These calculated values have been blurred a little, so none is exact.

In the case of Cr_i diffusion in bulk 2H-MoS2 (charge state +1, unpaired electrons: 5), the ΔE_m for migration in the (0 0 1) plane from approximate r2SCAN is 1.4 eV.
In approximate r2SCAN, the energy of segregation from the germanium interior to the interface associated with interstitial bromine at the interface of germanium grown on (110)-oriented silicon (0.8 x 10^14 cm^-2) (remark: another sort of site lies lower) is about -0.04 eV.
System: a substitutional Tl impurity (Ge or Si site) at the Ge-on-Si(001) interface (1.69 x 10^14 cm^-2); functional: approximate r2SCAN; energy for Si-site substitution in the sixth atomic plane of Si with respect to the main interfacial site: 0.46 eV.
The ΔG_seg (bulk → GB) that approximate r2SCAN assigns to the Cr impurity in Al at T = 850 K is -0.11 eV.
Density functional theory with approximate r²SCAN+rVV10 with HSE06 band edges puts the conduction band offset E_c(MgPSe3) − E_c(SnSe2) for a bilayer with MgPSe3 on top of tin diselenide at about 1.71 eV.
Entry for a complex of Ta substituting for Hf and S substituting for O in baddeleyite-type HfO2 (remark: a level of S_O–Ta_Hf may be missing): approximate r2SCAN pair binding energy (positive if bound) for (S_O–Ta_Hf)^{0} from S_O^{0} + Ta_Hf^{0} = about 0.1 eV.
The valence band offset E_v(GaP) − E_v(AlAs0.25P0.75) that approximate HSE06 with spin–orbit coupling assigns to GaP/AlAs0.25P0.75 on GaP(001) is 0.44 eV.
For vacancy-mediated La diffusion on the In sublattice in bixbyite In2O3 (charge state -3), we find the approximate r2SCAN highest TS energy among impurity hops to be 2.1 eV.
Modelling P63/mmc YSF(0001) on R-3m Bi2Se3(0001) with approximate r²SCAN+rVV10 with HSE06 band edges, one finds that the valence band offset E_v(YSF) − E_v(Bi2Se3) is about -0.6 eV.
For Pm-3m LaAlO3(110) on Pbcn Rh2O3(010), we find the approximate r²SCAN+rVV10 with HSE06 band edges conduction band offset E_c(LaAlO3) − E_c(Rh2O3) to be about 1.4 eV.
For interstitial copper at the interface of germanium grown on (111)-oriented silicon (1.95 x 10^14 cm^-2) (remark: another sort of site lies lower), the approximate r2SCAN E(impurity in Ge) − E(impurity in Si) is about 0.58 eV.
In the approximate r2SCAN description of the Si0.75Ge0.25/Si(001) interface containing Cl interstitials (1.69 x 10^14 cm^-2) (remark: the alloy is an ordered stand-in), the energy to transfer the dopant from the Si0.75Ge0.25 interior to the interface is about 0.01 eV.
For the pair binding energy (positive if bound) for Fermi level at the conduction band minimum for a complex of Zn substituting for Ga and Si substituting for As in GaAs, the approximate HSE06 value is -0.51 eV.
Approximate r²SCAN+rVV10 with HSE06 band edges | MoSeS on In2Se3-oct | conduction band offset E_c(MoSeS) − E_c(In2Se3-oct) | about 0.8 eV
The segregation energy relative to the bulk for sample 4 of the contact of amorphous Mo0.33Si0.67 on silicon with Si replaced by In at plane 4, site 1 (4 Si neighbours), according to approximate r²SCAN (VASP, relaxed, spin orbit: False), is about -0.3 eV.
Method: approximate r2SCAN; property: 3D migration energy barrier E_m; structure: La_i diffusion in diamond-cubic C (charge state +3) (remark: In r2SCAN, with 2 unpaired electrons, a form that isn't compact lies up to 1.6 eV below the one that the barrier counts from); value: about 3.09 eV.
For reference, the approximate r²SCAN+rVV10 with HSE06 band edges conduction band offset E_c(ZrSeS) − E_c(MoTe2) for a bilayer with ZrSeS on top of molybdenum ditelluride is -1.3 eV.
